Output of a DFT surrogate for real and hypothetical materials (not first-principles results)

Calculations on Ba2InGaN (P21/m) with ML-r²SCAN+rVV10 yield a formation energy per atom of -0.63 eV/atom.